Approximate values: calculated results with some random noise added.

With approximate r2SCAN with HSE06 band edges, the electron Schottky barrier for YZn<sub>12</sub>/zinc oxide (10-10) (remark: this method failed its lab check) is about 0.20 eV.
We consider Zn on Al's site next to a vacancy of N in wurtzite AlN (P63mc), for which the approximate PBE0 association energy ((Zn<sub>Al</sub>–V<sub>N</sub>) (q = -1) from Zn<sub>Al</sub> (q = -1) + V<sub>N</sub> (q = 0), positive if bound) is 1.20 eV.
At the approximate HSE06 + spin-orbit coupling level, the valence band step from InAs<sub>0.3125</sub>P<sub>0.6875</sub> to InAs<sub>0.75</sub>P<sub>0.25</sub> for InAs0.75P0.25/InAs0.3125P0.6875 on In0.75Al0.25As(001) is about 0.16 eV.
For the association energy (neutral defects, positive if bound) of a calcium–niobium defect pair (Ca<sub>Zr</sub>–Nb<sub>Zr</sub>) in m-ZrO<sub>2</sub> (remark: the host may rearrange around Ca_Zr(0)), approximate HSE06 yields about 2.84 eV.
The approximate r2SCAN prediction for the minimum energy found with respect to the nearest pair for charge 0 and defect–defect distance 3.52 Å of a fluorine–lanthanum defect pair (F<sub>O</sub>–La<sub>Hf</sub>) in HfO<sub>2</sub> (Pca2<sub>1</sub>, No. 29) is about 0.4 eV.
Estimated metastable charge-state transition level (0/-) referenced to the VBM for a gallium–hydrogen defect pair (Ga<sub>Al</sub>–H<sub>i</sub>) in wurtzite AlN (P6<sub>3</sub>mc, No. 186) (approximate r2SCAN): about 1.89 eV.
In approximate r2SCAN, the association energy ((C<sub>Al</sub>–V<sub>O</sub>) (q = -4) from C<sub>Al</sub> (q = -3) + V<sub>O</sub> (q = -1), positive if bound) associated with C on Al's site next to a vacancy of O in α-Al2O3 (R-3c) (remark: C_Al–v_O(-4) can rearrange into a lower defect; C_Al–v_O(-4) may not be converged; C_Al–v_O can rearrange into a lower defect; the host may rearrange around C_Al–v_O(-4); the host may rearrange around C_Al(-3)) is 1.91 eV.
Using approximate r2SCAN+rVV10 with HSE06 band edges, we find that the hole Schottky barrier for the Ta<sub>2</sub>Ni (101)/aluminum nitride (10-10) contact (remark: this method failed a lab check: a barrier's change between two metals on one substrate) is 3.2 eV.
The metastable charge-state transition level (+/0) under the CBM for a gallium–vacancy defect pair (Ga<sub>Sn</sub>–V<sub>O</sub>) in tetragonal SnO, according to approximate HSE06, is about 0.38 eV.
What does approximate HSE06 give for the association energy (neutral defects, positive if bound) of an arsenic–nitrogen defect pair (As<sub>Si</sub>–N<sub>i</sub>) in diamond cubic Si (Fd-3m, No. 227)? 0.70 eV.
Approximate r2SCAN | P incorporated on Ge or Si sites at the boundary between the Si<sub>0.5</sub>Ge<sub>0.5</sub> layer and the underlying Si(001) (1.69·10¹⁴ at./cm²) (remark: the alloy is an ordered stand-in) | energy change on moving the impurity from the main interface site to the Ge site in the bulk of Si<sub>0.5</sub>Ge<sub>0.5</sub> | about 0.1 eV
The value we adopt for the approximate HSE06 E<sub>seg</sub> (relative to bulk In<sub>0.5</sub>Al<sub>0.5</sub>As) of Ge in place of Al or In at the interface of In0.5Al0.5As on InP(001) (1.43×10¹⁴ per cm²) is 0.00 eV.
When In migration by the interstitial mechanism in Al2O3 (C2/m, θ-phase, charge +1) is treated with approximate HSE06, the E<sub>m</sub> along [0 1 0] is about 1.72 eV.
Here the association energy (neutral defects, positive if bound) for a titanium–oxygen defect pair (Ti<sub>Zr</sub>–O<sub>i</sub>) in monoclinic ZrO<sub>2</sub> (P2<sub>1</sub>/c, No. 14) is given by approximate HSE06 as 0.1 eV.
This section concerns a phosphorus–silicon defect pair (P<sub>Si</sub>–Si<sub>Hf</sub>) in hafnon (HfSiO<sub>4</sub>) (remark: P_Si–Si_Hf(-4) may not be converged; the host may rearrange around P_Si–Si_Hf(-4)), whose charge-state transition level (-/4-) referenced to the VBM in approximate r2SCAN is about 4.59 eV.
System: N on O's site next to Ta on Hf's site in HfZrO4 (Pc, an ordered alloy); functional: approximate HSE06; association energy (neutral defects, positive if bound): 3.6 eV.
